formula, space group, theory, mean interband ε2 from 800 to 2500 nm
TiRhPdAu, Pmmm, ML-DFT-r2SCAN, 29
Sc2Zn3Pd4, P-3m1, ML-DFT-r2SCAN, 37